Approximate values from a learned model for real and hypothetical materials.

1. C4H14MnBr8O6 (P-1), (121) surface, from the bulk band edges: ML-r²SCAN+rVV10 VBM depth below vacuum 6.0 eV
2. Zr2MgF10(110) surface (C2/c, No. 15), from the bulk band edges: ML-r2SCAN VBM depth below vacuum 10.7 eV
3. MgC2O4(010) surface (P2_1/c, No. 14), from the bulk band edges: ML-HSE06 VBM depth below vacuum 8.9 eV
4. Y2S3(010) surface (C2/m, No. 12), from the bulk band edges: ML-HSE06 VBM depth below vacuum 5.7 eV
5. ZrZn2S4(111) surface (Pbam, No. 55), from the bulk band edges: ML-r2SCAN VBM depth below vacuum 6.0 eV
6. Li2CaPbF8 (C2221), (221) surface, from the bulk band edges: ML-HSE06 VBM depth below vacuum 10.8 eV
7. SnZnAg2SeS3(20-3) surface (Cm, No. 8), from the bulk band edges: ML-HSE06 VBM depth below vacuum 6.2 eV
8. Gd3Al5O12 (Ia-3d), (211) surface, from the bulk band edges: ML-HSE06 VBM depth below vacuum 8.0 eV
9. C14H16O4S(10-2) surface (P-1, No. 2), from the bulk band edges: ML-r2SCAN VBM depth below vacuum 5.6 eV
10. HfSc2O5(001) surface (Pnma, No. 62), from the bulk band edges: ML-r2SCAN VBM depth below vacuum 7.1 eV
11. IrNiF6(11-20) surface (R-3, No. 148), from the bulk band edges: ML-r2SCAN VBM depth below vacuum 7.7 eV
12. CaZr3Cd2Bi6S18 (Aea2), (100) surface, from the bulk band edges: ML-r²SCAN+rVV10 VBM depth below vacuum 5.8 eV